Surrogate-model predictions

Calculations on Ni at an interstitial site next to a Ga substitutional on Si in 4H-SiC with ML-estimated HSE06 yield a binding energy of the complex (isolated defects minus complex) for neutral defects of 1.7 eV.
With ML-HSE06, we obtain for Co at an interstitial site next to a N substitutional on O in monoclinic HfO₂ (P2₁/c) (remark: shallow levels aren't counted) a (+/2+) double donor level above the valence band of 1.96 eV.